Estimates for ideal, clean interfaces

| Formula | Theory | Remark | Work of separation [J/m²] |
|---|---|---|---|
| Sc<sub>4</sub>C<sub>3</sub>(100) [I-43d] on a BeSe(100) [F-43m] substrate | ML-estimated r2SCAN+rVV10 | - | 2.41 |
| MnPd(001) [P4/mmm] on a TmTl(100) [Pm-3m] substrate | ML-estimated r2SCAN+rVV10 | - | 2.72 |
| Ta<sub>2</sub>C(0001) [P-3m1] on a TiO<sub>2</sub>(100) [P4<sub>2</sub>/mnm] substrate | ML-estimated r2SCAN+rVV10 | this method failed a lab check: work of separation | 2.47 |
| SrGd<sub>2</sub>O<sub>4</sub>(100) [Pnma] on a Ba<sub>3</sub>Nb<sub>2</sub>O<sub>8</sub>(0001) [R-3m] substrate | ML-estimated r2SCAN+rVV10 | - | 0.83 |
| K<sub>3</sub>Sb(10-10) [P6<sub>3</sub>/mmc] on a Sr<sub>2</sub>B<sub>2</sub>O<sub>5</sub>(100) [P2<sub>1</sub>/c] substrate | ML-estimated r2SCAN+rVV10 | - | 0.38 |
| Nb<sub>5</sub>Ge<sub>3</sub>(110) [I4/mcm] on a Ni<sub>3</sub>C(01-12) [R-3c] substrate | ML-estimated r2SCAN+rVV10 | - | 4.46 |
| Sr<sub>2</sub>Ge(001) [Pnma] on a MgGeP<sub>2</sub>(110) [I-42d] substrate | ML-estimated r2SCAN+rVV10 | - | 1.25 |
| Nb<sub>3</sub>Sn(111) [Pm-3n] on a Ru<sub>7</sub>B<sub>3</sub>(0001) [P6<sub>3</sub>mc] substrate | ML-estimated r2SCAN+rVV10 | - | 5.46 |
| CuAu(101) [P4/mmm] on a WC(10-11) [P-6m2] substrate | ML-estimated r2SCAN+rVV10 | - | 3.23 |
| LaRh<sub>2</sub>(111) [Fd-3m] on an YB<sub>2</sub>(10-11) [P6/mmm] substrate | ML-estimated r2SCAN+rVV10 | - | 2.94 |
| HfB<sub>2</sub>(10-11) [P6/mmm] on a Nb<sub>3</sub>Ge(110) [Pm-3n] substrate | ML-estimated r2SCAN+rVV10 | - | 4.37 |
| Li(110) coating on ZrO<sub>2</sub>(101) (tetragonal zirconia type) | ML-estimated r2SCAN+rVV10 | this method failed a lab check: a work of adhesion's change between two substrates | 1.33 |
| Pm-3m VTc(110) on Cmcm InVO4(001) | ML-estimated r2SCAN+rVV10 | this method failed a lab check: work of separation | 2.74 |
| ThN(100) [Fm-3m] on a ZrIr<sub>3</sub>(100) [Pm-3m] substrate | ML-estimated r2SCAN+rVV10 | - | 4.04 |
| P4/mbm V3B2(201) on Pm-3m SrZrO3(100) | ML-estimated r2SCAN+rVV10 | this method failed a lab check: work of separation | 2.06 |
| Pm-3m Mg3NF3(100) on F-43m GaAs(100) | ML-estimated r2SCAN+rVV10 | - | 1.08 |
| P4/nmm ZrS(001) on P6/mmm ZrB2(11-20) | ML-estimated r2SCAN+rVV10 | - | 2.4 |
| P6/mmm ThIr5(11-21) on P63/mcm Nb5N6(10-12) | ML-estimated r2SCAN+rVV10 | - | 3.08 |
| Cu(100) [Fm-3m] on a LaOCl(001) [P4/nmm] substrate | ML-estimated r2SCAN+rVV10 | this method failed a lab check: work of separation | 0.49 |
| TaRuSb(110) [F-43m] on a KNdS<sub>2</sub>(10-14) [R-3m] substrate | ML-estimated r2SCAN+rVV10 | - | 1.02 |
| CuAl<sub>2</sub>(101) [I4/mcm] on a CuGaO<sub>2</sub>(01-12) [R-3m] substrate | ML-estimated r2SCAN+rVV10 | this method failed a lab check: work of separation | 1.36 |
| YCo<sub>5</sub>(10-10) [P6/mmm] on a Nb<sub>4</sub>AlC<sub>3</sub>(0001) [P6<sub>3</sub>/mmc] substrate | ML-estimated r2SCAN+rVV10 | - | 4.67 |
| P4/mbm Mo3B2(100) on I41md TaP(101) | ML-estimated r2SCAN+rVV10 | - | 4.06 |
| P63/mmc Lu(10-11) on C2/c LaNbO4(110) | ML-estimated r2SCAN+rVV10 | this method failed a lab check: work of separation | 1.85 |